Learned estimates of DFT results.

Calculations on rhombohedral BaSrPt2S6 [R-3c, no. 167] with ML-DFT (r2SCAN) yield an effective electron mass in the c direction of 1.0 m0.
With ML-DFT (r2SCAN), we obtain for tetragonal ZrAg4Te2Se2 [I-42m, no. 121] an effective electron mass in the c direction of 0.4 m0.
With ML-r2SCAN+rVV10, we obtain for C10H11BrClNS3 [P21] an effective electron mass in the c direction of 6 m0.
Calculations on orthorhombic K2MnBr4 [Pbam, no. 55] with ML-DFT (r2SCAN) yield an effective electron mass in the c direction of 0.6 m0.